Surrogate-model predictions

Formula & Functional & Remark & Work of separation [J/m²] \\
\hline
Co(0001) (P6$_3$/mmc) covered by TiTc(110) (Pm-3m) & ML-estimated r2SCAN+rVV10 & - & 4.89 \\
CdSe(100) (F-43m) covered by Ti$_2$C(100) (Fd-3m) & ML-estimated r2SCAN+rVV10 & this method failed a lab check: work of separation & 2.41 \\
NaO(0001) (P-62m) covered by Co(0001) (P6$_3$/mmc) & ML-estimated r2SCAN+rVV10 & this method failed a lab check: work of separation & 1.66 \\
Sm(0001) (P6$_3$/mmc) covered by CaTi$_2$O$_4$(010) (Cmcm) & ML-estimated r2SCAN+rVV10 & - & 2.53 \\
BiGaO$_3$(001) (Pcca) covered by Hf$_3$Ge(110) (P4$_2$/n) & ML-estimated r2SCAN+rVV10 & this method failed a lab check: work of separation & 3.52 \\
Ta(111) (Im-3m) covered by NbAu$_2$(10-10) (P6/mmm) & ML-estimated r2SCAN+rVV10 & - & 5.16 \\
BaHI(001) (P4/nmm) covered by ScAlN$_2$(010) (Pmc2$_1$) [wurtzite (10-10)] & ML-estimated r2SCAN+rVV10 & - & 0.43 \\
Pm-3n Cr3Si(111) on 4H SiC(0001)A & ML-estimated r2SCAN+rVV10 & this method failed a lab check: work of separation & 5.34 \\
Ca$_2$SnO$_4$(111) (Pbam) covered by Cu$_3$Al(001) (Pmmn) & ML-estimated r2SCAN+rVV10 & this method failed a lab check: work of separation & 1.77 \\
Ti$_5$Se$_4$(110) (I4/m) covered by Ni$_3$S$_2$(01-12) (R32) & ML-estimated r2SCAN+rVV10 & - & 1.35 \\
Cs$_2$PbCl$_6$(110) (Fm-3m) covered by HfO$_2$(100) (P4$_2$/nmc) & ML-estimated r2SCAN+rVV10 & - & 0.46 \\
GaSb(110) (F-43m) covered by TiSi$_2$(021) (Cmcm) & ML-estimated r2SCAN+rVV10 & this method failed a lab check: work of separation & 1.08 \\
SrZnO$_2$(001) (Pnma) covered by AlInN$_2$(100) (Pmc2$_1$) [wurtzite (11-20)] & ML-estimated r2SCAN+rVV10 & - & 2.49 \\
P63/mcm Y5Ge3(0001) on Im-3m Ta(111) & ML-estimated r2SCAN+rVV10 & - & 3.69 \\
ZrO$_2$(111) (Fm-3m) covered by ZrB$_2$(10-11) (P6/mmm) & ML-estimated r2SCAN+rVV10 & this method failed a lab check: work of separation & 1.58 \\
CdF$_2$(110) (Fm-3m) covered by Ta$_2$N(0001) (P-31m) & ML-estimated r2SCAN+rVV10 & this method failed a lab check: work of separation & 2.86 \\
MgNb$_2$O$_6$(100) (Pbcn) covered by FeNi$_3$(111) (Pm-3m) & ML-estimated r2SCAN+rVV10 & this method failed a lab check: work of separation & 0.81 \\
In(001) (I4/mmm) covered by LuPd(110) (Pm-3m) & ML-estimated r2SCAN+rVV10 & - & 1.98 \\
CuAl(10-1) (C2/m) covered by NiSb(10-10) (P6$_3$/mmc) & ML-estimated r2SCAN+rVV10 & - & 2.33 \\
HoTl(110) (Pm-3m) covered by SrAg$_5$(10-10) (P6/mmm) & ML-estimated r2SCAN+rVV10 & - & 1.83 \\
BaSiF$_6$(11-20) (R-3m) covered by FeCo(110) (Pm-3m) & ML-estimated r2SCAN+rVV10 & this method failed a lab check: work of separation & 0.48 \\
Fm-3m AcH2(110) on P-4m2 AlGaAs2(112) [zincblende (110)] & ML-estimated r2SCAN+rVV10 & this method failed a lab check: work of separation & 1.44 \\
Gd$_3$BiO$_3$(100) (C2/m) covered by CoB(210) (Pnma) & ML-estimated r2SCAN+rVV10 & this method failed a lab check: work of separation & 1.84 \\
YGe$_3$(001) (Cmcm) covered by TaAs(001) (I4$_1$md) & ML-estimated r2SCAN+rVV10 & - & 3.34 \\
ScAlN$_2$(100) (Pmc2$_1$) [wurtzite (11-20)] covered by Ti$_6$O(0001) (P-31c) & ML-estimated r2SCAN+rVV10 & this method failed a lab check: work of separation & 3.87 \\
Rh(111)/TiAl-terminated Ti$_3$AlN(001) interface & ML-estimated r2SCAN+rVV10 & this method has passed no lab check, and failed one on pairs that react & 4.84 \\
P63/mmc Pt2B(0001) on P-3m1 ZrSe2(0001) & ML-estimated r2SCAN+rVV10 & this method failed a lab check: work of separation & 0.94 \\
Y$_2$C(10-14) (R-3m) covered by Rh(100) (Fm-3m) & ML-estimated r2SCAN+rVV10 & - & 3.8 \\
Pnma TiB(210) on P42/mnm TaO2(110) & ML-estimated r2SCAN+rVV10 & - & 2.34 \\
P4/nmm AcOCl(001) on P42/mnm ZnF2(100) & ML-estimated r2SCAN+rVV10 & - & 0.91 \\
InSe(0001) (P6$_3$/mmc) covered by CaO(100) (Fm-3m) & ML-estimated r2SCAN+rVV10 & - & 0.36 \\
NaCl(110) (Fm-3m) covered by CuAlSe$_2$(103) (I-42d) & ML-estimated r2SCAN+rVV10 & - & 0.37 \\